Surrogate-model predictions

Q: What does ML-predicted HSE06 give for a substitutional carbon impurity at the oxygen site next to a substitutional iodine impurity at the oxygen site in anatase (TiO₂)?
A: The E_bind (isolated defects minus complex) for Fermi level at the host's own trapped hole's level is -2.29 eV.